{"compound": "amorphous As34Ba21Te45", "method": "ML-r²SCAN with HSE06's shift", "remark": "a learned potential made the glass; this method failed a lab check", "predicted E_Tauc [eV]": 1.1}